{"compound": "Si0.53125Ge0.46875/Si0.21875Ge0.78125 on Si0.75Ge0.25(001)", "method": "ML-HSE06+SOC", "remark": "this method failed a lab check", "valence band lineup (Si0.53125Ge0.46875 measured from Si0.21875Ge0.78125) [eV]": -0.33}
{"compound": "Mg2Rh2Ca", "space_group": "Immm, No. 71", "method": "ML-r²SCAN", "formation energy per atom [eV per atom]": -0.41}